Calculated results with some random noise added

Crystal; System; Functional; Remark; Result
wurtzite GaN; C on N's site next to Li on Ga's site; approximate HSE06; "C_N–Li_Ga(+5) can rearrange into a lower defect; C_N–Li_Ga(+5) may not be converged; C_N–Li_Ga can rearrange into a lower defect; the host may rearrange around C_N(+3)"; fixed-charge binding energy for C_N(+3) + Li_Ga(+1) + h⁺ → C_N–Li_Ga(+5) 6.32 eV
wurtzite AlN; nearest-neighbour pair of substitutional Si on the Al site and the Sc-on-Al substitution; approximate HSE06; -; binding energy (positive if they attract) (between neutral defects) 1.12 eV